LaRh₃Sn₂ (P6/mmm) by ML-r²SCAN -> average sound velocity 3.05 km s⁻¹
melt-quenched amorphous 53.9ZnO·19.8Al₂O₃·26.3SiO₂ by ML-r2SCAN+rVV10 (remark: a learned potential made the glass) -> mean bond distance 1.846 Å
Al₁₃La₇ (P3̄m1) by ML-r²SCAN -> Young's modulus 101 GPa
Bi(0001)–AlF₃(112̄0) interface by ML-r2SCAN+rVV10 (remark: this method failed a lab check) -> min(W_sep, 2γ_metal) 0.192 J m⁻²
CaSc₃Zn₄ (P4/mmm) by ML-r²SCAN -> imaginary part of the dielectric function at 633 nm 15.0
RbSc(SeO4)2 (R-3) by ML-r2SCAN shifted to the HSE06 gap -> direct optical absorption onset E_onset at 1 μm⁻¹ 6.43 eV
GeSr₄Zn₃ (C2/m) by ML-r²SCAN -> volume-normalized absorption cross section of a small nanosphere in water (700–1350 nm) 7.87 μm²/μm³
Mn₇PdSr₂ (P4mm) by ML-r²SCAN -> K/μ 1.67
H₈Li₂Mo₁₄Sr₄ (P2₁/c) by ML-r2SCAN+rVV10 -> Young's modulus 110 GPa
BeCoNSr₂ (P4/mmm) by ML-r²SCAN -> C66 19.9 GPa
C₄H₁₆N₁₀O₆S (P1̄) by ML-r²SCAN -> r2SCAN band gap without spin-orbit coupling 4.44 eV
SiSnF6 (Fm-3m) by ML-r²SCAN -> D_calc 3.16 g/cm3